A fitted model's guesses for known or invented materials:

ML-DFT (r2SCAN) predicts that Mo₅P₄Te₂ (R3m) has a plasma energy of 2.0 eV.

ML-DFT (PBEsol) gives Ca3Pt2In (Immm) an elastic shear modulus of 26 GPa.

ML-DFT (r2SCAN) predicts that Ru3Ir on amorphous HfSiO4 (remark: a learned potential made the glass; this method failed a lab check) has an effective gate work function φm,eff of 4.7 eV.

ML-r2SCAN with HSE06 band edges predicts that scandium-site cobalt in orthorhombic GdScO₃ (under the most favorable growth conditions for the defect) (remark: further charges may be stable) has a ΔHf (EF = E_VBM + Eg/2) of 0.3 eV.

ML-DFT (r2SCAN) predicts that crystalline Pd3Hf on amorphous HfO2 with 4.5 O/nm² between them (remark: a learned potential made the glass) has a rigid work of separation of 4.0 J m-2.

ML-DFT (r2SCAN) predicts that ordered Ca₀.₂₅Sr₀.₇₅Zn (P4/mmm) has a B0 of 30 GPa.

ML-r2SCAN with HSE06 band edges predicts that Zr₂Pd deposited on 4H-SiC(0001̄) (remark: this method failed a lab check) has a Schottky barrier height for electrons of 1.2 eV.

ML-DFT (r2SCAN) predicts that the (201) face of CaAu₄As₂ (Cmmm) has an E_surf of 0.5 J m-2.

ML-HSE06 + SOC predicts that the AlAsP (P content 25%)/AlAs heterojunction grown on In₀.₈₇₅Al₀.₁₂₅P(001) (remark: this method failed a lab check) has a valence band lineup (AlAs₀.₇₅P₀.₂₅ measured from AlAs) of 0.0 eV.

ML-DFT (r2SCAN) gives Cs₂PbCdF₆ (Fm3̄m) a B0 of 54 GPa.

ML-r2SCAN with HSE06 band edges gives a missing phosphorus atom in chalcopyrite BeSiP₂ (remark: further charges may be stable) a (+1/0) defect level above the top of the valence band of 1.1 eV.

ML-hybrid DFT (HSE06) predicts that interstitial Li in MgTi2O2(PO4)2 (P21/c) (remark: further charges may be stable) has a (+1/0) defect level above the top of the valence band of 4.0 eV.

ML-DFT (r2SCAN) gives Nb₄AlSbO₁₀ (Cc) an elastic shear modulus of 69 GPa.

ML-r2SCAN+rVV10 gives Sc₅Se₆S₂ (P4₃32) a plasma energy of 1.8 eV.

ML-r2SCAN+rVV10 with HSE06 band edges predicts that the hexagonal Sc₅Ge₃(101̄1)/cubic CuI(100) interface, coincidence cell 2 (remark: this method failed a lab check) has a Schottky barrier height for electrons of 1.3 eV.

ML-r2SCANh gives SrMg₂In₂N₄ (Cm) a low-frequency dielectric constant of 18.

ML-DFT (r2SCAN) predicts that La₆ZnGa₂Si₃₀ (Pmmm) has a predicted bandgap energy of 0.0 eV.

ML-r2SCAN+rVV10 gives Cu₂ZnSnS₄ (I4̄) a hole effective mass of 0.9 m0.

ML-hybrid DFT (HSE06) predicts that Ca₅H₂Ti₂O₈ (P2₁/c) has a ΔHf of -2.7 eV atom⁻¹.

ML-DFT (r2SCAN) predicts that LiAg₄Sb (Cmmm) has a ΔHf of -0.1 eV atom⁻¹.

ML-HSE06 + SOC gives the InAlP (In content 6.25%)/InAlAs (In content 62.5%) heterojunction grown on GaSb(001) (remark: this method failed a lab check) a conduction band lineup (In₀.₆₂₅Al₀.₃₇₅As measured from In₀.₀₆₂₅Al₀.₉₃₇₅P) of 0.0 eV.

ML-hybrid DFT (HSE06) gives a neutral Se vacancy in Na3SbSe3 (P213) (Se-rich) a ΔEf of 2.3 eV.

ML-DFT (r2SCAN) gives Ca₂AgSi (P6₃/mmc) an elastic shear modulus of 18 GPa.

ML-DFT (r2SCAN) predicts that melt-quenched amorphous Al₁₆.₉Si₁₅.₇Ba₃B₁.₉O₆₂.₅ (remark: a learned potential made the glass) has a static dielectric constant of 6.3.